These calculated values have been blurred a little, so none is exact

{"formula": "wurtzite AlN", "case": "nearest-neighbour configuration of a single Al vacancy and a vacant N site", "xc": "approximate HSE06", "E_C − ε(+1/0) [eV]": 3.91}
{"formula": "monoclinic ZrO2", "case": "La on Zr's site next to Nb on Zr's site", "xc": "approximate HSE06", "0/-1 level, VBM-referenced [eV]": 4.2}
{"formula": "2H-MoS2", "case": "single Mo vacancy paired with one Ti atom in place of a host Mo atom at nearest-neighbour distance", "xc": "approximate HSE06", "association energy for Ti_Mo(0) + v_Mo(0) → Ti_Mo–v_Mo(0) [eV]": 0.68}
{"formula": "rutile GeO2", "case": "complex of the V_Ge defect and a vacancy on the O sublattice at nearest-neighbour separation", "xc": "approximate HSE06", "remark": "v_Ge–v_O can rearrange into a lower defect; v_Ge can rearrange into a lower defect", "complex binding energy for total charge -1 [eV]": 4.32}
{"formula": "bixbyite In2O3", "case": "single O vacancy adjacent to one H atom in an interstitial position", "xc": "approximate HSE06", "remark": "the atom fills the vacancy", "binding energy evaluated at the conduction band's bottom [eV]": 0.72}
{"formula": "4H-SiC", "sg": "P63mc", "case": "Mg substituting for Si next to O in place of one C atom", "xc": "approximate HSE06", "binding energy in the neutral charge state [eV]": 6.13}
{"formula": "YOF", "sg": "R-3m", "case": "Ru migration by the interstitial mechanism, rhombohedral, charge +2", "xc": "approximate r2SCAN", "remark": "r2SCAN's barrier changed by +0.42 eV from the smaller supercell to the larger, so it may not be converged in the cell's size; In r2SCAN the search met a form with two or more host atoms on other elements' sites, 3.0 eV under the path's top; If the spin changes on the way, to 2 unpaired electrons, the barrier in r2SCAN could be as low as 4.18 eV; If the spin changes on the way, to 2 unpaired electrons, the barrier in HSE06 could be as low as 4.18 eV", "kinetic barrier to long-range diffusion (within the (0 0 1) plane) [eV]": 4.24}
{"formula": "HfO2", "sg": "Pca21", "case": "N on the O sublattice with F occupying one O site as its nearest neighbour", "xc": "approximate HSE06", "remark": "F_O–N_O(+5) may not be converged", "+5/+4 ionization level above the VBM [eV]": 0.9}
{"formula": "alpha-GaN", "case": "As_N-Fe_Ga complex", "xc": "approximate HSE06", "E(+1/0) − E_VBM [eV]": 1.09}
{"formula": "silicon", "case": "nearest-neighbor pair of Sn in place of one Si atom and N on the Si site", "xc": "approximate HSE06", "complex binding energy, N_Si(+1) + Sn_Si(0) → N_Si–Sn_Si(+1) [eV]": 0.9}
{"formula": "HfSiO4", "sg": "I41/amd", "case": "Mn interstitial carrying total charge 0, zircon-type, unpaired electrons: 3", "xc": "approximate r2SCAN", "migration barrier (along [0 0 1]) [eV]": 0.27}
{"formula": "zinc-blende GaAs", "case": "nearest-neighbour configuration of the Ga monovacancy and the Sn_Ga substitutional defect", "xc": "approximate HSE06", "remark": "Sn_Ga–v_Ga can rearrange into a lower defect", "0/-1 charge-state transition energy above the VBM [eV]": -0.01}
{"formula": "α-Al2O3", "case": "complex of substitutional C on the Al sublattice and a Cl atom occupying an O site", "xc": "approximate HSE06", "remark": "C_Al–Cl_O can rearrange into a lower defect", "position of the +2/+1 level above the VBM [eV]": 3.9}
{"formula": "beta-Ga2O3", "sg": "C2/m", "case": "complex of C in place of one O atom and Zn in place of one Ga atom", "xc": "approximate HSE06", "remark": "the host may rearrange around C_O–Zn_Ga(+5); C_O–Zn_Ga(+5) may not be converged", "+5/+3 thermodynamic level (from VBM) [eV]": 1.81}
{"formula": "Hf0.5Zr0.5O2 in hafnia's polar orthorhombic form, with Hf and Zr in alternate (001) planes", "case": "Y on Hf's site next to interstitial H", "xc": "approximate HSE06", "Fermi-level-dependent binding energy at mid-gap [eV]": 0.29}
{"formula": "diamond", "case": "vacancy of C next to a vacancy of C", "xc": "approximate HSE06", "binding energy of the complex formed via v_C(-1) + v_C(0) → v_C–v_C(-1) [eV]": 3.51}
{"formula": "bixbyite Sc2O3", "case": "vacancy on the O site", "xc": "approximate HSE06", "+2/+1 charge-state transition energy above the VBM [eV]": 3.48}
{"formula": "β-Si3N4", "case": "Si_N-O_i pair", "xc": "approximate HSE06", "remark": "Si_N–O_i(+1) can rearrange into a lower defect; the host may rearrange around Si_N–O_i(+1); Si_N–O_i can rearrange into a lower defect", "transition level for +1/-1 relative to the VBM [eV]": 2.37}
{"formula": "zinc-blende InP", "case": "first-neighbour pair formed by substitutional Cd on the In site and one P atom in place of a host In atom", "xc": "approximate HSE06", "Fermi-level-dependent binding energy at the conduction band's bottom [eV]": -0.23}
{"formula": "rhombohedral LaAlO3", "case": "first-neighbour pair formed by a single O vacancy and N on the O sublattice", "xc": "approximate HSE06", "binding energy of the pair in charge state +3 [eV]": 0.53}
{"formula": "anatase TiO2", "case": "N on O's site next to Y on Ti's site", "xc": "approximate HSE06", "remark": "N_O–Y_Ti(+4) has rearranged away from the named sites; N_O–Y_Ti(+4) may not be converged; the host may rearrange around N_O–Y_Ti(+4)", "binding energy for N_O(+5) + Y_Ti(-1) → N_O–Y_Ti(+4) [eV]": 0.55}
{"formula": "wurtzite BeO", "case": "V_O-V_O pair", "xc": "approximate HSE06", "position of the +1/0 level above the VBM [eV]": 4.06}
{"formula": "ZrSiO4", "sg": "I41/amd", "case": "Pd interstitial with charge +2, zircon-type", "xc": "approximate r2SCAN", "energy barrier for diffusion (excluding formation) (along [0 0 1]) [eV]": 0.6}
{"formula": "Ni", "sg": "Fm-3m", "case": "Cu_Ni bound to a nearest-neighbour Ni vacancy, fcc", "xc": "approximate r2SCAN", "migration enthalpy (in all three dimensions) [eV]": 0.81}